Rough figures, taken from calculations and perturbed at random.

With exchange and correlation described by approximate r²SCAN+rVV10, the work of separation for Pt2Si3(0001) on monoclinic Al2O3(100) (remark: this method failed a lab check: work of separation) is 0.48 J/m².
Here the work of separation for LaAlO3(11−20) covered by Au(001) (remark: this method failed a lab check: a work of adhesion's change between two substrates) is given by approximate r²SCAN+rVV10 as about 0.46 J/m².
We consider P63mc MoN(10-10) on R-3m NaLuS2(10-14) (remark: this method failed a lab check: work of separation), for which the approximate r²SCAN+rVV10 work of separation is 0.96 J/m².
The entry for ZrN(001) covered by Bi(0001) records the approximate r²SCAN+rVV10 work of separation as about 0.95 J/m².
At the approximate r²SCAN+rVV10 level, the work of separation for Pm-3m ScRh3(100) on P4/nmm WO3(001) (remark: this method failed a lab check: work of separation) is about 2.56 J/m².
According to approximate r²SCAN+rVV10, the work of separation for TaRu(101) on TeO2(101) (remark: this method failed a lab check: work of separation) equals 4.1 J/m².
